Rough figures, taken from calculations and perturbed at random.

[approximate DFT-HSE06] The metastable transition level above valence band (-1/-2) for a carbon dopant on an aluminum site (C<sub>Al</sub>) in α-Al<sub>2</sub>O<sub>3</sub> (R-3c) is 6.10 eV.
Approximate DFT-HSE06 migration barrier (within the (0 0 1) plane) for V<sub>O</sub>-mediated F<sub>O</sub> diffusion in tetragonal O<sub>2</sub>Zr (P4<sub>2</sub>/nmc, q = +1) (remark: At the highest saddle the closed shell isn't the lowest electronic state): 2.37 eV.
When the complex formed by an oxygen dopant on a phosphorus site and the hydrogen interstitial (O<sub>P</sub>–H<sub>i</sub>) in cubic GaP (remark: at or just beyond a band edge in HSE06) is treated with approximate DFT-HSE06, the transition level below conduction band (0/-2) is 0.71 eV.
With exchange and correlation described by approximate HSE06+SOC, the electron barrier from the first layer into the second for the In<sub>0.0625</sub>Al<sub>0.9375</sub>P<sub>0.125</sub>Sb<sub>0.875</sub>/InAs<sub>0.625</sub>P<sub>0.25</sub>Sb<sub>0.125</sub> interface (substrate: GaSb(001)) is -1.1 eV.
If you need the top of the highest hop in which the guest moves for V<sub>Si</sub>-mediated Ga<sub>Si</sub> diffusion in 4H-CSi (P6<sub>3</sub>mc, q = -1, unpaired electrons: 2), approximate DFT-HSE06 gives about 4.8 eV.
With approximate HSE06 (VASP, unrelaxed, k points: 2), the segregation energy from the bulk for a-Co<sub>0.50</sub>Si<sub>0.50</sub>/Si interface model 2 with P_Si in plane 2 (site 1, 4 Si in the first shell) is -0.89 eV.
For In for Ge in plane 1 (site 3, with 2 Ge and 2 Si as neighbours) at a contact of amorphous Ti0.50(Si,Ge)0.50 on Si0.5Ge0.5, sample 7, the shift of the electron barrier expected from approximate r2SCAN (VASP, relaxed, force limit: 0.01, spin orbit: False) is about 0.44 eV.
The transition level above valence band (+2/0) for Ga on Zn's site next to interstitial H in InGaZnO4 (P2/m, an ordered alloy) (remark: at or just beyond a band edge in HSE06), according to approximate PBE0, is 4.50 eV.
In approximate DFT-r2SCAN, the migration barrier (along [0 0 1]) associated with Ti migration by the interstitial mechanism in SnO2 (P42/mnm, rutile, charge +4) (remark: The lowest form's or the saddle's largest moves, in the smaller cell and then in HSE06, add up to over 0.8 Å, so HSE06's value is less sure) is 0.73 eV.
Q: What is the approximate DFT-HSE06 metastable transition level below conduction band (+1/0) for the complex formed by an arsenic dopant on a silicon site and a hafnium dopant on a silicon site (As<sub>Si</sub>–Hf<sub>Si</sub>) in alpha-quartz O<sub>2</sub>Si? A: 3.55 eV.
For Be substituting for Al or Ga at the Al<sub>0.5</sub>Ga<sub>0.5</sub>As/GaAs(001) interface (incorporated dose: 1.56x10^14 at/cm2), the approximate DFT-HSE06 segregation energy (from the interior of Al0.5Ga0.5As) is about -0.17 eV.
Approximate DFT-r2SCAN predicts the upper bound on the migration barrier (in all three dimensions) for Al<sub>i</sub> diffusion in wurtzite GaN (P6<sub>3</sub>mc, q = +3) to be about 1.60 eV.
Next is nickel(110)/single-layer molybdenum ditelluride, where approximate r2SCAN+rVV10 puts the unrelaxed work of separation at 1.49 J/m².
With the approximate r2SCAN+rVV10 with HSE06 band edges functional, the hole barrier for Ti<sub>2</sub>CCl<sub>2</sub>/single-layer MoSSe (Se side down) (remark: this method failed a lab check: a barrier's change between two contacts, against spectra) works out to about 0.2 eV.
Estimated segregation energy (from the interior of Si) for Pb in place of Ge or Si at the interface of Ge on Si(110) (1.59×10¹⁴ per cm²) (approximate DFT-HSE06): about -0.02 eV.
The entry for the potassium tantalate/Pb<sub>0.5</sub>Sr<sub>0.5</sub>HfO<sub>3</sub> interface (substrate: Sr<sub>0.5</sub>Pb<sub>0.5</sub>HfO<sub>3</sub>(001)) (remark: this method failed a lab check: barrier for electrons) records the approximate dielectric-dependent hybrid+SOC electron barrier from the first layer into the second as 1.5 eV.
Turning to the complex formed by an aluminum dopant on an indium site and a nitrogen dopant on an oxygen site (Al<sub>In</sub>–N<sub>O</sub>) in bixbyite In<sub>2</sub>O<sub>3</sub> (Ia-3) (remark: the host may rearrange around Al_In–N_O(+3)), the approximate PBE0 transition level above valence band (+3/+2) amounts to about 2.10 eV.
According to approximate DFT-r2SCAN, the binding energy (positive if they attract) (Al_Si(-1) + Be_Si(-2) → Al_Si–Be_Si(-3)) for the complex formed by an aluminum dopant on a silicon site and a beryllium dopant on a silicon site (Al<sub>Si</sub>–Be<sub>Si</sub>) in 4H-CSi equals about -0.98 eV.
